This document contains no calculations or measurements, only machine-learned estimates of what each named method would give. Some random noise has been added.

Checked the ML-HSE binding energy (positive if they attract) (between neutral defects) for a defect pair of a substitutional sulfur impurity at the antimony site and a substitutional silicon impurity at the antimony site (SSb–SiSb) in GaSb and got 0.80 eV.
Using ML-r²SCAN, we find that the bulk-to-interface segregation energy for La$_{5}$Si$_{3}$ on Ge (100) with a single tantalum interstitial at the interface (remark: an idealized interface) is -4.1 eV.
If you need the E_b (energy cost of separating the pair) for neutral defects for Zn on Si's site next to interstitial Ag in zinc-blende SiGe (F-43m, an ordered alloy), ML-HSE gives 1.7 eV.
In this work, the work of separation (relaxed, with the impurity staying on whichever surface gives the lower energy) for Al$_{3}$Sc (111) on rock salt-structured TaN (001) with hydrogen impurities at 7.6e14 cm⁻² where the two meet (remark: this method has passed no lab check, and failed one on pairs that react) at the ML-r²SCAN+rVV10 level is 1.7 J/m2.
For the E_b for neutral pair from neutral constituents (> 0 is attractive) for Zr on Ge's site next to interstitial Li in zinc-blende SiGe (F-43m, an ordered alloy), the ML-HSE value is about 0.8 eV.
In the ML-r²SCAN description of the LaB$_{6}$/Si (100) interface with a single zirconium interstitial (remark: an idealized interface), the dopant segregation energy is about -2.1 eV.
For the E_bind (> 0 is attractive) for neutral pair from neutral constituents of the Cr–Sn complex (CrGe–SnGe) in zinc-blende Si₀.₅Ge₀.₅ (modeled as an ordered alloy), ML-HSE yields 0.5 eV.
